Estimated by a model fitted to DFT

ML-DFT-HSE06 gives a Lu–Na defect pair (Lu_Hf–Na_i) in baddeleyite-type HfO2 a binding energy (positive if they attract) (Fermi level at mid-gap) of 0.33 eV.
estimated DFT-HSE06 predicts that an Y–K defect pair (Y_Ga–K_i) in hexagonal GaN has a binding energy (positive if they attract) (between neutral defects) of 0.11 eV.